Estimates, from a fitted model

Columns: ML-estimated highest phonon frequency [cm⁻¹]; ML-estimated bulk modulus [GPa]; ML-estimated thermal conductivity [W/(m K)]
CoI3 is 220 14.0 1.1
FeBr$_2$Cl is 340 15.7 1.8
SbSe is 200 39.8 1.0
potassium hexafluorochromate(IV) is 640 23.9 1.9
sodium thallium chloride (Na$_2$Tl$_2$Cl$_6$) is 270 18.0 0.59
AuInV intermetallic is 200 110 3.7
Ba$_2$Sb$_2$S$_5$ is 340 29.6 0.9
NiH$_2$TeO$_5$ is 2100 92 4.3
Ba0.9Ca0.1Ge2O5 is 940 82 2.4
Sn$_2$AsClO$_4$ is 780 37.7 2.1
CdTe$_2$I is 170 22.1 0.65
Pb$_2$MgSeO$_6$ is 870 69 1.4
samarium dysprosium vanadium oxide (Sm$_{0.15}$Dy$_{0.85}$VO$_3$) is 670 180 4.0
Rb2MoCl6 is 350 14.8 1.0
Te7Si2 is 440 20.1 1.2
EuLa$_3$B$_4$O$_{12}$ is 1300 130 3.5